Estimates, from a fitted model

compound | ML-estimated coefficient of thermal conductivity [W/mK]
Ga0.8B0.2N, 16.2
Ta2Pb, 10.7
tantalum zirconium carbide (Ta0.87Zr0.13C), 36.7
Ag2GeO3, 1.15
Tm0.6Lu1.4O3, 6.8
erbium scandium oxide (ErScO3), 2.78
Nd0.86Sm0.14ScO3, 2.62
Sc0.59Yb1.41Si2O7, 3.92
lithium yttrium erbium fluoride (LiY0.99Er0.01F4) [I4_1/a, No. 88], 5.6
lithium zirconium chromium sulfide (Li2ZrCrS6), 1.56
magnesium tin antimonide (MgSnSb2), 4.02
Ca2.92Tb1.08Bi3 intermetallic, 1.29
manganese zinc selenide (MnZn3Se4) [P-4m2, No. 115], 4.56
barium manganese telluride (BaMnTe2), 1.24
nickel lead sulfide (NiPbS3), 1.64
gallium zirconium sulfide (GaZrS3), 2.69